# Surrogate-model predictions for materials that may not exist (not simulated directly)

LaPaSe4 (R-3m)
functional: ML-r2SCANh
static dielectric constant ε0: 23.6

Nb3Si2As3O19 (P212121, #19)
functional: ML-r2SCAN
static dielectric constant ε0: 10.1

ZrTi2N4 (P-1, #2)
functional: ML-r2SCAN
static dielectric constant ε0: 89

LaAl3S6 (Pa-3, #205)
functional: ML-HSE06+D3
static dielectric constant ε0: 13.1

Rb3In2SiCl3O17 (P2/m, #10)
functional: ML-r2SCAN
static dielectric constant ε0: 6.7

LaGaP2Pb2O10 (P4mm)
functional: ML-PBE0
static dielectric constant ε0: 22.0

AgZr2TeO8 (C2/m)
functional: ML-r2SCAN
static dielectric constant ε0: 22.8

NiCF6 (Pc, #7)
functional: ML-r2SCAN+U and HSE06
static dielectric constant ε0: 3.78

Fe2HfGe (Fm-3m, #225)
functional: ML-r2SCAN
static dielectric constant ε0: 47.5

rubidium dichromate (Pa-3, #205)
functional: ML-r2SCAN
static dielectric constant ε0: 5.83

Sr2Fe3O9 (Cc, #9)
functional: ML-r2SCAN+U and HSE06
static dielectric constant ε0: 21.3

Mg9Al4Te3O24 (P1, #1)
functional: ML-r2SCAN
static dielectric constant ε0: 9.7